These calculated values have been blurred a little, so none is exact.

Approximate dielectric-dependent hybrid+SOC puts the conduction-band offset (β-Al0.5In0.25Ga1.25O3 minus β-Ga2O3) for the interface of β-Ga2O3 with β-Al0.5In0.25Ga1.25O3, pseudomorphic on β-Al0.5In0.25Ga1.25O3(−201) at 0.1 eV.
What does approximate dielectric-dependent hybrid+SOC give for the valence-band offset (KTa0.25Nb0.75O3 minus AgTaO3) of the interface of KTaxNb1−xO3 (x = 0.25) with AgTaO3, pseudomorphic on KTa0.25Nb0.75O3(001)? -0.47 eV.
The E_bind (neutral defects, > 0 is attractive) that approximate HSE06 hybrid DFT assigns to O on N's site next to Sn on Ga's site in wurtzite GaN (P63mc) is about 1.03 eV.
If you need the E_bind (neutral defects, > 0 is attractive) for Cl on O's site next to N on O's site in Cu2O (Pn-3m) (remark: Cl_O–N_O can rearrange into a lower defect), approximate HSE06 hybrid DFT gives 1.94 eV.
Entry for the Sc(Si)–Ga(Si) complex in 4H-SiC: approximate HSE06 hybrid DFT E_bind (neutral defects, > 0 is attractive) = about 0.26 eV.
In the approximate r²SCAN+rVV10 with HSE06 band edges description of the Sr2B2O5(001)/CdZnTe2(100) [zincblende (110)] heterointerface, the conduction-band offset (Sr2B2O5 minus CdZnTe2) is 2.3 eV.
System: the Sn(Si)–B(Si) complex in low quartz (SiO2) (remark: the host may rearrange around B_Si–Sn_Si(-3); B_Si–Sn_Si(-3) may not be converged); functional: approximate HSE06 hybrid DFT; charge-state transition level (1−/3−) under the CBM: about 1.03 eV.
Approximate r²SCAN+rVV10 with HSE06 band edges | the AgAlSe2(101)/NbFeSb(110) heterointerface | valence-band offset (AgAlSe2 minus NbFeSb) | -0.79 eV
